Approximate values from a learned model for real and hypothetical materials

Formula	Space group	Theory	ε_s
hexagonal Rb3 Sb1	P6_3/mmc, no. 194	ML-r2SCAN and r2SCAN+rVV10	11.3
cubic Ge1 O8 Sr6	Fm-3m, no. 225	ML-r2SCAN meta-GGA	14.2
orthorhombic Ca1 Cd2 Se3	Immm, no. 71	ML-r2SCAN+rVV10	27.7
cubic Mg2 Sn1	Fm-3m, no. 225	ML-r2SCAN meta-GGA	21.6
tetragonal Nb1 O6 Sr2 V1	I4/m, no. 87	ML-r2SCAN+U and HSE06	30.0
YSbO4	P21/c	ML-r2SCAN meta-GGA	14.7
monoclinic Nb1 S7 Y3	P2_1/c, no. 14	ML-r2SCAN and HSE06	32.7
trigonal In1 O6 Ta1 Ti1	P-31c, no. 163	ML-HSE06 hybrid DFT	34.1
ZnPdO3	P-31c	ML-r2SCAN meta-GGA	16.0
Sn2Pb3W10O25	Pmmn	ML-r2SCAN meta-GGA	26.3
orthorhombic Be2 In1 N4 Ta1	Pmn2_1, no. 31	ML-r2SCAN meta-GGA	12.9
orthorhombic Eu3 La3 O14 Sb2	Iba2, no. 45	ML-HSE06 hybrid DFT	18.9
monoclinic Ba2 F9 In1 Mg1	P2_1/c, no. 14	ML-r2SCAN meta-GGA	9.2
rhombohedral F3 Ir1	R-3c, no. 167	ML-r2SCAN meta-GGA	5.55
orthorhombic Au1 La1 Mg1 S3	Cmcm, no. 63	ML-r2SCAN and r2SCAN+rVV10	19.3
monoclinic Cs3 O8 Si1 Te1	Cm, no. 8	ML-r2SCAN meta-GGA	6.9